Properties predicted by machine learning for materials that may not exist.

Calculations on RbSbS3 (space group Immm) with ML-DFT-HSE06 yield a predicted bandgap of 2.01 eV.